Surrogate-model predictions

estimated HSE06 gives a nearest-neighbor pair of P replacing a Si atom and Ga in place of one Si atom in silicon a Fermi-level-dependent binding energy at the valence band's top of 0.78 eV.